# Learned estimates of DFT results for materials that may not exist

With ML-r²SCAN+rVV10, we obtain for hexagonal LaBr3(10-11) on a cubic InP(100) substrate, lattice match 2 (remark: this method failed a lab check) a work of separation of 0.46 J/m².
Calculations on hexagonal Zn(0001) on a tetragonal InGaSb2(100) [zincblende (110)] substrate with ML-r²SCAN+rVV10 (remark: this method failed a lab check) yield a work of separation of 0.63 J/m².
With ML-r²SCAN+rVV10, we obtain for fcc Ac(111) on a rhombohedral NaRhO2(10-14) substrate (remark: this method failed a lab check) a work of separation of 2.69 J/m².
With ML-r²SCAN+rVV10, we obtain for hexagonal Pd2Si(0001) on a 4H-CdBr2(0001) [4H polytype] substrate (remark: this method failed a lab check) a work of separation of 0.40 J/m².
Calculations on trigonal Er2O2Se(0001) on a cubic BP(111)A substrate, lattice match 2 with ML-r²SCAN+rVV10 (remark: this method failed a lab check) yield a work of separation of 1.86 J/m².
With ML-r²SCAN+rVV10, we obtain for tetragonal Th2N2Te(101) on a tetragonal AgTaF6(001) substrate (remark: this method failed a lab check) a work of separation of 1.40 J/m².
With ML-r²SCAN+rVV10, we obtain for orthorhombic antiperovskite Sr3SiO(001) on a cubic BAs(110) substrate (remark: this method failed a lab check) a work of separation of 1.01 J/m².
With ML-r²SCAN+rVV10, we obtain for cubic Y3Al5O12(110) on a tetragonal CdSnP2(110) substrate (remark: this method failed a lab check) a work of separation of 1.27 J/m².
With ML-r²SCAN+rVV10, we obtain for P63/mmc NiSb(10-10) on Fd-3m Ge(111), fit 3 (remark: this method failed a lab check) a work of separation of 1.53 J/m².
Calculations on Fm-3m NdSb(100) on I4/mmm NbGa3(001) with ML-r²SCAN+rVV10 (remark: this method failed a lab check) yield a work of separation of 1.65 J/m².
Calculations on P63/mmc Hf(0001) on Fm-3m PbSe(110), fit 3 with ML-r²SCAN+rVV10 (remark: this method failed a lab check) yield a work of separation of 2.40 J/m².
With ML-r²SCAN+rVV10, we obtain for cubic LaMg2(100) on a tetragonal CuAlS2(110) substrate (remark: this method failed a lab check) a work of separation of 1.64 J/m².
With ML-r²SCAN+rVV10, we obtain for tetragonal Pd4S(001) on a cubic Si(111) substrate (remark: this method failed a lab check) a work of separation of 3.93 J/m².
With ML-r²SCAN+rVV10, we obtain for rhombohedral CuAlO2(01-12) on an orthorhombic Ag5SbS4(110) substrate (remark: this method failed a lab check) a work of separation of 0.59 J/m².
Calculations on P-31c Ti6O(10-10) on P4132 Mo3Al2C(100) with ML-r²SCAN+rVV10 (remark: this method failed a lab check) yield a work of separation of 4.81 J/m².
Calculations on cubic NaF(100) on a trigonal La2O2Se(01-11) substrate with ML-r²SCAN+rVV10 (remark: this method failed a lab check) yield a work of separation of 0.44 J/m².
With ML-r²SCAN+rVV10, we obtain for Pnnm In4Te3(100) on Fm-3m BaF2(110) (remark: this method failed a lab check) a work of separation of 0.37 J/m².
With ML-r²SCAN+rVV10, we obtain for cubic OsSi(110) on a cubic YZn(100) substrate (remark: this method failed a lab check) a work of separation of 3.72 J/m².
Calculations on cubic CaTe(100) on a cubic BaTe(100) substrate with ML-r²SCAN+rVV10 (remark: this method failed a lab check) yield a work of separation of 0.56 J/m².
Calculations on orthorhombic Pt2Ge3(001) on a NaAuO2(011) (Pmmm) substrate, lattice match 2 with ML-r²SCAN+rVV10 (remark: this method failed a lab check) yield a work of separation of 1.37 J/m².
Calculations on trigonal La2O3(0001) on a rhombohedral Ba3Nb2O8(0001) substrate with ML-r²SCAN+rVV10 (remark: this method failed a lab check) yield a work of separation of 0.78 J/m².
With ML-r²SCAN+rVV10, we obtain for tetragonal Si3Ge(112) [diamond structure (110)] on a cubic SrTiO3(110) substrate (remark: this method failed a lab check) a work of separation of 1.85 J/m².
With ML-r²SCAN+rVV10, we obtain for orthorhombic Ti3B4(001) on a cubic Si(100) substrate, lattice match 4 (remark: this method failed a lab check) a work of separation of 2.98 J/m².
With ML-r²SCAN+rVV10, we obtain for rhombohedral B6As(0001) on an orthorhombic Zr2Se(110) substrate (remark: this method failed a lab check) a work of separation of 3.68 J/m².
Calculations on P31c Si3N4(10-10) on R-3m TlBiS2(01-12) with ML-r²SCAN+rVV10 (remark: this method failed a lab check) yield a work of separation of 1.51 J/m².
With ML-r²SCAN+rVV10, we obtain for P21/m V2O5(001) on P63/mmc Ti3Al(0001) (remark: this method failed a lab check) a work of separation of 4.78 J/m².
With ML-r²SCAN+rVV10, we obtain for cubic HfC(100) on a trigonal SiO2(10-10) substrate (remark: this method failed a lab check) a work of separation of 2.19 J/m².
Calculations on P6/mmm TiB2(10-12) on Fm-3m Co2MnSi(110) with ML-r²SCAN+rVV10 (remark: this method failed a lab check) yield a work of separation of 4.13 J/m².
Calculations on bcc V(100) on a cubic Laves phase ScNi2(110) substrate, lattice match 3 with ML-r²SCAN+rVV10 (remark: this method failed a lab check) yield a work of separation of 4.53 J/m².
With ML-r²SCAN+rVV10, we obtain for rock-salt KF(100) on a monoclinic Ga2Se3(010) substrate (remark: this method failed a lab check) a work of separation of 0.39 J/m².
With ML-r²SCAN+rVV10, we obtain for Pm-3m PrCd(100) on I4/mcm TiSb2(101), fit 3 (remark: this method failed a lab check) a work of separation of 2.43 J/m².
Calculations on stannite Ag2ZnSnS4(110) on a tetragonal RbN3(112) substrate, lattice match 4 with ML-r²SCAN+rVV10 (remark: this method failed a lab check) yield a work of separation of 0.51 J/m².